We used a machine-learned model to estimate what the named method would give for every value below; these are not calculations or measurements. Some random noise has been added.

At the estimated HSE06 level, the binding energy for the Au interstitial paired with interstitial Ti at nearest-neighbour distance in SrTiO3 (remark: all defects neutral) is about 2.19 eV.
The segregation energy (final minus initial energy as the dopant leaves the semiconductor interior for the best interface site) that estimated r2SCAN assigns to the O_i defect at the interface of Si(111) with an overlayer of NbPt2 (remark: an idealized interface) is about -0.1 eV.
The segregation energy (final minus initial energy as the dopant leaves the semiconductor interior for the best interface site) obtained with estimated r2SCAN for an interstitial Co atom at the Si(110) face beneath a layer of ScGe (CrB type) (remark: an idealized interface) is -3.0 eV.
Estimated r2SCAN+rVV10 predicts the work of adhesion (energy per area to part the interface into relaxed surfaces, leaving the impurity where the energy is lower) for Ir(111) in contact with Sr2TiO4(001) (K2NiF4 structure) across an interface containing an amount of N equivalent to 0.21 ML (remark: this method failed a lab check: a work of adhesion's change between two substrates) to be 0.83 J/m2.
With exchange and correlation described by estimated r2SCAN, the interface segregation energy (lowest-energy interface site minus semiconductor bulk site) for the Fe interstitial at the HfSi2/SiGe(001) interface (remark: an idealized interface) is -2.90 eV.
[estimated HSE06] The binding energy (cost of moving the two defects far apart, all species neutral) for a pair of adjacent defects in SiGe (F-43m) comprising a single Pd interstitial and the As-on-Si substitution is 0.4 eV.
Note on a defect pair in SnO2 (P42/mnm) with an extra Ta atom between lattice sites next to the H_O substitutional defect: pair stabilization energy (energy saved by combining two neutral defects into a neutral complex) with estimated HSE06 is 0.59 eV.
